Estimated by a model fitted to DFT

ML-predicted r2SCAN+rVV10 predicts that Pm-3m Po(100) on P2/c YTaO4(001) (remark: this method failed a lab check: work of separation) has a work of separation of 0.44 J/m².
ML-predicted r2SCAN+rVV10 predicts that P-6m2 ZrTe(11-20) on Pm-3m TiIr3(100) has a work of separation of 3.43 J/m².
ML-predicted r2SCAN+rVV10 gives CoSn (101̄0) deposited on PtSn (101̄0) a work of separation of 2.83 J/m².
ML-predicted r2SCAN+rVV10 gives barium oxide (100) deposited on CaGe₂O₅ (101̄) a work of separation of 0.93 J/m².
ML-predicted r2SCAN+rVV10 gives I4/mcm Mo2B(211) on Fm-3m Ag(100) a work of separation of 2.59 J/m².
ML-predicted r2SCAN+rVV10 gives Ba₃TiS₅ (001) deposited on PtGeSe (010) a work of separation of 0.83 J/m².
ML-predicted r2SCAN+rVV10 predicts that TaRu (110) deposited on palladium (100) has a work of separation of 5.64 J/m².
ML-predicted r2SCAN+rVV10 predicts that rhodium silicide (110) deposited on ruthenium monosilicide (110) (remark: this method failed a lab check: work of separation) has a work of separation of 4.65 J/m².
ML-predicted r2SCAN+rVV10 predicts that tantalum tetratelluride (100) deposited on zinc antimonate (100) (remark: this method failed a lab check: work of separation) has a work of separation of 0.43 J/m².
ML-predicted r2SCAN+rVV10 gives antimony selenide (100) deposited on CaGeN₂ (001) a work of separation of 0.68 J/m².
ML-predicted r2SCAN+rVV10 gives cobalt disilicide (110) deposited on NbPd₃ (112) a work of separation of 3.98 J/m².
ML-predicted r2SCAN+rVV10 predicts that I4/mmm TiAl3(112) on P4/nmm InBi(102) has a work of separation of 1.16 J/m².
ML-predicted r2SCAN+rVV10 predicts that NbRu (101) deposited on ThIr₅ (0001) has a work of separation of 5.75 J/m².
ML-predicted r2SCAN+rVV10 gives Fm-3m SrTe(100) on P-3m1 TiS2(0001) a work of separation of 0.44 J/m².
ML-predicted r2SCAN+rVV10 predicts that hafnium monosilicide (210) deposited on hafnium oxide (010) (Pbca) (remark: this method failed a lab check: work of separation) has a work of separation of 1.78 J/m².
ML-predicted r2SCAN+rVV10 gives the CuPd (110)–TaN-terminated tantalum nitride (101̄1) (tungsten carbide type) interface (remark: this method has passed no lab check, and failed one on pairs that react) a work of separation of 3.14 J/m².
ML-predicted r2SCAN+rVV10 predicts that the gallium (010)–O-terminated delafossite-type PtCoO₂ (0001) interface (remark: this method has passed no lab check, and failed one on pairs that react) has a work of separation of 3.14 J/m².
ML-predicted r2SCAN+rVV10 gives P63/mmc Hf3Al3C5(0001) on Im-3m Na(100) a work of separation of 0.95 J/m².
ML-predicted r2SCAN+rVV10 gives MnGa (001) deposited on zirconium triselenide (001) (remark: this method failed a lab check: work of separation) a work of separation of 1.83 J/m².
ML-predicted r2SCAN+rVV10 gives ferroelectric orthorhombic zirconia (100) deposited on Sb₂Te₂Se (0001) a work of separation of 0.32 J/m².
ML-predicted r2SCAN+rVV10 gives Hf₃Ge₂ (100) deposited on osmium (101̄1) a work of separation of 4.78 J/m².
ML-predicted r2SCAN+rVV10 gives cadmium (0001) deposited on molybdenum trioxide (100) (remark: this method failed a lab check: work of separation) a work of separation of 0.54 J/m².
ML-predicted r2SCAN+rVV10 gives V₃Sn (111) deposited on scandium oxysulfide (0001) (remark: this method failed a lab check: work of separation) a work of separation of 1.8 J/m².
ML-predicted r2SCAN+rVV10 gives I4/mcm Zr2Si(001) on Fm-3m Ir2P(110) a work of separation of 4.71 J/m².